Task: estimate the ML-r²SCAN result for a-Mg0.91Sc0.09O1.04 (remark: a learned potential made the glass).
Answer: static relative permittivity εr 10.9

Q: What does ML-r²SCAN give for BaSiB2O6 (space group R-3, No. 148) (remark: without LO-TO splitting)?
A: The top zone-centre optical mode is 1285 1/cm.

Q: What does ML-r2SCAN+rVV10 with HSE06 band edges give for Zn(0001) on top of Sr-ended orthorhombic perovskite-type SrHfO3(010)?
A: The Ec − EF at the interface is 2.36 eV.

Task: estimate the ML-r2SCAN+U result for La2Gd2Cu2TiO10 (space group P21/c) (remark: without LO-TO splitting).
Answer: top zone-centre optical mode 713 1/cm

Task: estimate the ML-r²SCAN result for the Ni host with H solute at T = 500 K.
Answer: Gibbs energy of GB segregation -0.29 eV

Q: What does ML-r²SCAN give for Ba3HfTa4O15 (space group C2/m)?
A: The valence-band hole effective mass is 2.93 m₀.

Q: What does ML-HSE06 give for a-Sc0.53Y0.37Si0.1O1.55 (remark: a learned potential made the glass)?
A: The estimated E_gap (incl. tail states) is 5.16 eV.

Q: What does ML-r2SCAN+rVV10 give for cubic PdCu3(111) on top of orthorhombic ZnAs(010) (remark: this method failed a lab check)?
A: The work of separation is 1.88 J m-2.

Q: What does ML-r2SCAN+D3 give for a-Ga43Te29Al20S8 (remark: a learned potential made the glass)?
A: The energy of formation (E_form) is -0.43 eV atom⁻¹.

Task: estimate the ML-r²SCAN result for a-B0.55Si0.28Sr0.17O1.55 (remark: a learned potential made the glass).
Answer: static relative permittivity εr 5.61

Q: What does ML-r2SCAN+rVV10 with HSE06 band edges give for Ga(010) on top of β-NaFeO2-type LiGaO2(010)?
A: The Ec − EF at the interface is 1.36 eV.

Q: What does ML-r2SCAN+rVV10 give for SnIn3BeP5 (space group Cm, No. 8)?
A: The E_form is -0.29 eV atom⁻¹.

Q: What does ML-r2SCAN+rVV10 give for an Ag(100) contact to WSe2 monolayer?
A: The unrelaxed W_sep is 0.68 J m-2.

Q: What does ML-HSE06 give for Si26H18N6O12 (space group P-1)?
A: The estimated band-gap energy is 3.08 eV.

Q: What does ML-HSE06 give for a (001)-oriented AgLaBaO2S surface (space group Cmcm, No. 63) (from the bulk band edges)?
A: The IP is 4.58 eV.

Task: estimate the ML-r²SCAN result for Rh3SrGe2 (space group P6/mmm, No. 191).
Answer: Drude plasma frequency 4.93 eV

Task: estimate the ML-r2SCAN+rVV10 result for a (010)-oriented CdSb2 surface (space group Pna2_1, No. 33) (from the bulk band edges).
Answer: IP 4.71 eV

Q: What does ML-r²SCAN give for a (0001)-oriented V3NiI6 surface (space group P6_322, No. 182)?
A: The γ_surf is 0.04 J m-2.

Task: estimate the ML-r²SCAN result for Au5Rh4Sn (space group I4/m).
Answer: E_form 0.00 eV atom⁻¹

Q: What does an ML model of the study of adsorption in HSE06 (starting from r2SCAN+rVV10's structures) give for a (103)-oriented CoFe3B3 surface (space group I4_1/amd, No. 141)?
A: The oxygen adsorption energy calculated with the HSE06 hybrid functional is -0.74 eV.

Q: What does ML-r2SCAN+rVV10 with HSE06 band edges give for monolayer PtSe2 on Al(110) (remark: this method failed a lab check)?
A: The Ec − EF at the interface is 0.86 eV.

Q: What does ML-r2SCAN+rVV10 give for two-layer MoZnSeO6 (remark: this method failed a lab check)?
A: The work of separation is 0.497 J m-2.

Q: What does ML-r²SCAN give for InGeTe2 (space group R-3m, No. 166)?
A: The estimated band-gap energy is 0.00 eV.

Q: What does ML-r2SCAN+rVV10 give for Hg7Al4Ca7As2Se17 (space group C2/m, No. 12)?
A: The E_form is -1.15 eV atom⁻¹.

Q: What does ML-r2SCAN+rVV10 give for two-layer VOF3 (remark: this method failed a lab check)?
A: The work of separation is 0.230 J m-2.

Q: What does ML-r2SCAN+rVV10 with HSE06 band edges give for orthorhombic BiTaO4(010) on an orthorhombic Na2PtO2(001) substrate?
A: The valence band offset (BiTaO4 relative to Na2PtO2) is -2.00 eV.

Task: estimate the ML-r2SCAN+rVV10 result for a (510)-oriented Sr6Te3SeO2 surface (space group C2/m, No. 12) (from the bulk band edges).
Answer: IP 4.19 eV

Task: estimate the ML-r2SCAN+rVV10 result for monoclinic HgCdO2(11-1) on top of orthorhombic ScAlN2(010) [wurtzite (10-10)] (remark: this method failed a lab check).
Answer: work of separation 1.84 J m-2

Q: What does ML-HSE06 + SOC give for the AlP0.25As0.75/Ga0.6875In0.3125As heterojunction (substrate: InP(001)) (remark: this method failed a lab check)?
A: The valence band offset (AlAs0.75P0.25 relative to In0.3125Ga0.6875As) is -0.51 eV.

Q: What does ML-r2SCAN with hybrid band edges give for the GaN/a-GaScO3 interface (remark: a learned potential made the glass; this method failed a lab check)?
A: The conduction band discontinuity (GaScO3 relative to GaN) is 1.18 eV.

Q: What does ML-r2SCAN+rVV10 give for Hf2Zn3Se2S5 (space group P-1)?
A: The bulk modulus B is 40.8 GPa.

Task: estimate the ML-r²SCAN result for RhInO3 perovskite.
Answer: optical dielectric constant 8.5